Estimated by a model fitted to DFT

TaC(100) on top of PaAs(100) by estimated r2SCAN+rVV10 => interface separation energy 1.7 J/m2
CrB(111) on top of SrTiO3(110) by estimated r2SCAN+rVV10 (remark: this method failed a lab check: work of separation) => interface separation energy 1.4 J/m2